{"compound": "Sr3Pt2Al4", "space_group": "C2/m", "system": "(101) surface plane", "method": "ML-r²SCAN", "E_surf [J/m2]": 0.81}
{"compound": "Bi2In4O9", "space_group": "Pbam", "system": "(111) surface plane", "method": "ML-r²SCAN", "E_surf [J/m2]": 0.85}
{"compound": "YMnFe4", "space_group": "F-43m", "system": "(110) surface plane", "method": "ML-r²SCAN", "E_surf [J/m2]": 1.72}
{"compound": "SmCdSb2", "space_group": "P4/nmm", "system": "(001) surface plane", "method": "ML-GGA-PBEsol", "E_surf [J/m2]": 0.67}